Properties predicted by machine learning for known or invented materials (not first-principles results)

crystal  symmetry  case  theory  remark  result
ZrGa2 on AlAs(110)  -  -  ML-r²SCAN with HSE06 band edges  this method failed a lab check  E_c − E_F at the interface 0.72 eV
Sr2ZnN2 (001)/YCuS2 (100) junction  -  -  ML-r²SCAN+rVV10  this method failed a lab check  work of separation 0.83 J m-2
Y3ReO7  C2221, no. 20  -  ML-DFT-r2SCAN  -  conduction-band effective mass 2.66 m0
Rb3PaSe2S2  Cmmm  -  ML-r²SCAN+rVV10  -  hole eff. mass 1.19 m0
interface of β-AlGa0.75In0.25O3 with β-Al0.25In0.25Ga1.5O3, (−201) orientation, at the in-plane lattice constant of β-In0.25Ga1.75O3  -  -  an ML model of a dielectric-dependent hybrid+SOC  this method failed a lab check  valence band offset E_v(β-AlIn0.25Ga0.75O3) − E_v(β-Al0.25In0.25Ga1.5O3) -0.16 eV
a-Ta0.7Mg0.3O2.05 on single-layer MoSe2  -  -  ML-r²SCAN with hybrid band edges  a learned potential made the glass; this method failed a lab check  conduction band offset E_c(Ta0.7Mg0.3O2.05) − E_c(MoSe2) 1.28 eV
YbY3MnSi16  I4mm, no. 107  -  ML-DFT-r2SCAN  -  modulus of rigidity (G) 55 GPa
InN (11-20)/InP (110) junction  -  -  ML-r²SCAN+rVV10  this method failed a lab check  work of separation 1.26 J m-2
Sc2C (10-10)/WC (10-10) junction  -  -  ML-r²SCAN+rVV10  this method failed a lab check  work of separation 3.66 J m-2
NbON  P21/c  temperature: 300  ML-DFT-r2SCAN  -  average lattice thermal conductivity κ_L at 300 K without isotope scattering (Boltzmann transport equation, r2SCAN) 21.1 W/(m·K)
Mg2Rh2Ge  Immm  -  ML-DFT-HSE06  -  estimated energy gap 0.00 eV
amorphous Sb77As6S11Te6  -  -  ML-r²SCAN+rVV10  a learned potential made the glass  density ρ 5.81 g/cm^3